Estimates, from a fitted model

# ML-estimated volume modulus [GPa]; ML-estimated thermal conductivity [W m⁻¹ K⁻¹]; ML-estimated Debye temperature θ_D [K]; ML-estimated formation enthalpy [eV/atom]
Nd₂Zr₂Se₆.₉S₀.₁ (Fd3̄m), 70 0.80 250 -1.8
SPt₂.₄Zn₀.₆, 170 13.3 210 -0.37
KCl₃, 11 0.91 170 -1.1
EuFe₂As₁.₄₃P₀.₅₇ (I4/mmm), 47 3.00 260 -0.75
Ti0.96V0.04O2 (C2/m), 190 5.7 670 -3.2
La₂Y₂O, 60 13.7 260 -1.3
Ho₆CoAs₂, 70 1.89 240 -0.8
V₂Cl, 67 5.8 330 -0.73
ScV₅.₇Mn₀.₃Sn₆ (P6/mmm), 120 3.11 400 -0.26
CsC₈I₃O₆, 10 1.96 160 -0.47
NaCaP, 44 3.47 410 -1.0
Ba₆LiHoSn₄, 28 0.63 170 -0.71
Tb₆YbSi₆SbO₂₅, 160 3.25 490 -3.5
Dy₃InS (Pm3̄m), 72 14.0 250 -1.2
BiCaPtClO₄, 70 2.43 270 -1.6
VCo2.94Rh0.06 (Pm-3m), 200 38.3 520 -0.12
SiSO₄ (P2₁3), 29 4.53 450 -2.1
Er₃Al₇Cu₂, 90 26.9 390 -0.49
Ba0.92Ni4Sb9.84Sn2.16, 77 11.6 250 -0.31
Fe₂Mo₃N, 290 8.4 440 -0.18
Na₂Co(CO₃)₂, 65 2.23 460 -1.7
CuSO₃, 43 1.86 340 -1.1
NaBaZn2F7, 60 1.36 330 -3.1
GdRh₃C₀.₅₉B₀.₄₁, 190 10.4 310 -0.65
Ga₀.₃₇B₀.₆₃N, 260 25.6 960 -1.0
LiSc₀.₉₉Cr₀.₀₁SiO₄, 130 5.1 710 -3.3
TbRe₂PC, 210 11.1 340 -0.58
GdGa12, 69 20.7 270 -0.22
Eu2Sn2S7, 53 1.25 250 -1.3
V5Se8, 73 2.33 280 -0.9
Ti0.13W0.87B, 340 34.7 590 -0.51
Cs₀.₈₃Fe₁.₂₀₄Pt₀.₅₁₆Se₂, 20 1.34 150 -0.74